Surrogate-model predictions

cubic Mo3Si(100)/face-centered cubic Pd(100) junction
functional: ML-r2SCAN+rVV10
work per unit area to separate the interface into two free surfaces: 4.86 J/m^2

SiO2(111) (α-cristobalite type)–La(111) interface
functional: ML-r2SCAN+rVV10
remark: this method failed a lab check: a work of adhesion's change between two substrates
reversible work per unit area to separate the interface into two free surfaces: 1.76 J/m^2

hexagonal V2AlC(0001)/inverse perovskite Ti3InN(100) junction
functional: ML-r2SCAN+rVV10
work per unit area to separate the interface into two free surfaces: 4.26 J/m^2

P63/mcm Hf5Si3(0001) on R-3m KYS2(0001)
functional: ML-r2SCAN+rVV10
remark: this method failed a lab check: work of separation
work per unit area to separate the interface into two free surfaces: 1.02 J/m^2

hexagonal TaS2(0001)/hexagonal ScB2(10-11) junction
functional: ML-r2SCAN+rVV10
work per unit area to separate the interface into two free surfaces: 2.03 J/m^2

cubic Nb3Ge(110)/face-centered cubic Pd(111) junction
functional: ML-r2SCAN+rVV10
work per unit area to separate the interface into two free surfaces: 5.14 J/m^2

I4/mmm TiAl3(101) on P42/mnm MgF2(101)
functional: ML-r2SCAN+rVV10
remark: this method failed a lab check: work of separation
work per unit area to separate the interface into two free surfaces: 0.73 J/m^2

trigonal Li2ZrF6(10-10)/tetragonal GeO2(100) junction
functional: ML-r2SCAN+rVV10
work per unit area to separate the interface into two free surfaces: 0.37 J/m^2

rhombohedral TlErS2(0001)/tetragonal La2O2Te(101) junction
functional: ML-r2SCAN+rVV10
work per unit area to separate the interface into two free surfaces: 0.63 J/m^2

cubic LaSn3(100)/hexagonal AlN(10-10) junction
functional: ML-r2SCAN+rVV10
remark: this method failed a lab check: work of separation
work per unit area to separate the interface into two free surfaces: 1.98 J/m^2

orthorhombic NiGe(101)/tetragonal Dy2O2Te(103) junction
functional: ML-r2SCAN+rVV10
remark: this method failed a lab check: work of separation
work per unit area to separate the interface into two free surfaces: 1.25 J/m^2

cubic KMgF3(100)/orthorhombic Bi2TeO6(010) junction
functional: ML-r2SCAN+rVV10
work per unit area to separate the interface into two free surfaces: 1.14 J/m^2

tetragonal Ta2Ni(101)/tetragonal Nb5Ge3(110) junction
functional: ML-r2SCAN+rVV10
work per unit area to separate the interface into two free surfaces: 4.98 J/m^2

caesium chloride-type RuSi(110)–Rh(001) interface
functional: ML-r2SCAN+rVV10
remark: this method has passed no lab check, and failed one on pairs that react
reversible work per unit area to separate the interface into two free surfaces: 4.52 J/m^2

tetragonal MoSi2(101)/hexagonal Tc(0001) junction
functional: ML-r2SCAN+rVV10
work per unit area to separate the interface into two free surfaces: 4.39 J/m^2

C49-type HfSi2(101)–Be(0001) interface
functional: ML-r2SCAN+rVV10
remark: this method has passed no lab check, and failed one on pairs that react
reversible work per unit area to separate the interface into two free surfaces: 2.19 J/m^2